Approximate values from a learned model for possibly hypothetical materials (not simulated directly).

1. Cs2ScBr5 (cesium scandium bromide) [I4mm]: ML-r2SCAN+rVV10 shifted to the HSE06 gap refractive index along the c axis at 589 nm 1.79
2. CaIn4S7 (calcium indium sulfide) [Pmn2_1]: ML-r2SCAN+rVV10 shifted to the HSE06 gap refractive index along the c axis at 589 nm 2.35
3. KN3 [I4/mcm]: ML-r2SCAN shifted to the HSE06 gap refractive index along the c axis at 589 nm 1.58
4. LiSmSe2 (lithium samarium selenide) [I4_1/amd]: ML-r2SCAN+rVV10 shifted to the HSE06 gap refractive index along the c axis at 589 nm 2.75
5. FrNaCdSe2 [I-4m2]: ML-r2SCAN+rVV10 shifted to the HSE06 gap refractive index along the c axis at 589 nm 2.43
6. Fr2Tl2Ge3F16 [I-42d]: ML-r2SCAN shifted to the HSE06 gap refractive index along the c axis at 589 nm 1.54
7. Cs2InGaO4 (cesium indium gallium oxide) [I-4]: ML-r2SCAN shifted to the HSE06 gap refractive index along the c axis at 589 nm 1.82
8. Cs3Ca9Mn8H36 (cesium calcium manganese hydride) [P-1]: ML-r2SCAN shifted to the HSE06 gap refractive index along the c axis at 589 nm 2.22
9. Rb2Ge(OH)6 [P-3]: ML-r2SCAN+rVV10 shifted to the HSE06 gap refractive index along the c axis at 589 nm 1.60
10. CdZnTeS [P2_1]: ML-r2SCAN+rVV10 shifted to the HSE06 gap refractive index along the c axis at 589 nm 2.81
11. Zr3H6SeO2 [P2_1/c]: ML-r2SCAN shifted to the HSE06 gap refractive index along the c axis at 589 nm 3.05
12. BaYCoO4 [I4mm]: ML-r2SCAN+U shifted to the HSE06 gap refractive index along the c axis at 589 nm 2.32
13. K2Si4O9 [P-1]: ML-r2SCAN shifted to the HSE06 gap with spin–orbit coupling refractive index along the c axis at 589 nm 1.53
14. K2SiBr5Cl [I4mm]: ML-r2SCAN+rVV10 shifted to the HSE06 gap refractive index along the c axis at 589 nm 1.89
15. Cu2AlMn3(PO4)6 [R3]: ML-r2SCAN+U shifted to the HSE06 gap refractive index along the c axis at 589 nm 1.88
16. LiAlHO [Pm]: ML-r2SCAN shifted to the HSE06 gap refractive index along the c axis at 589 nm 2.20
17. Sc2GeBr2 [P31c]: ML-r2SCAN+rVV10 shifted to the HSE06 gap refractive index along the c axis at 589 nm 3.27
18. AlCuPtSe3 (aluminum copper platinum selenide) [P4_12_12]: ML-r2SCAN shifted to the HSE06 gap refractive index along the c axis at 589 nm 3.84
19. KNa2Cu3P2 (potassium sodium copper phosphide) [R-3m]: ML-r2SCAN shifted to the HSE06 gap refractive index along the c axis at 589 nm 3.28
20. Mg(NH3)2Br2 [Pnma]: ML-r2SCAN+rVV10 shifted to the HSE06 gap refractive index along the c axis at 589 nm 1.72
21. Ga3AlSe4 (gallium aluminum selenide) [P6_3mc]: ML-r2SCAN shifted to the HSE06 gap refractive index along the c axis at 589 nm 2.80
22. CsMnBr3 (cesium manganese bromide) [P6_3/mmc]: ML-r2SCAN shifted to the HSE06 gap refractive index along the c axis at 589 nm 1.87
23. CoBr2 (cobalt bromide) [P3m1]: ML-r2SCAN+rVV10 shifted to the HSE06 gap refractive index along the c axis at 589 nm 2.02
24. KMnCo2O4 (potassium manganese cobalt oxide) [Pna2_1]: ML-r2SCAN+U shifted to the HSE06 gap refractive index along the c axis at 589 nm 2.09
25. BaAl4Se7 [Pc]: ML-r2SCAN+rVV10 shifted to the HSE06 gap refractive index along the c axis at 589 nm 2.43
26. CuZnO2 [I41/amd]: ML-r2SCAN shifted to the HSE06 gap refractive index along the c axis at 589 nm 2.20
27. Ta2W2O11 (tantalum tungsten oxide) [P-6m2]: ML-r2SCAN+U shifted to the HSE06 gap refractive index along the c axis at 589 nm 2.10
28. La2NCl3 [Ibam]: ML-r2SCAN+U shifted to the HSE06 gap refractive index along the c axis at 589 nm 2.08
29. ZnVCl4 [C2/m]: ML-r2SCAN+U+rVV10 shifted to the HSE06 gap refractive index along the c axis at 589 nm 1.89
30. K3(O2)Cl2 [Immm]: ML-r2SCAN shifted to the HSE06 gap refractive index along the c axis at 589 nm 1.51
31. KNaSb2Se4 [P2/c]: ML-r2SCAN+rVV10 shifted to the HSE06 gap refractive index along the c axis at 589 nm 3.59
32. Y2GeTe2S2 [P4_1]: ML-r2SCAN shifted to the HSE06 gap refractive index along the c axis at 589 nm 4.07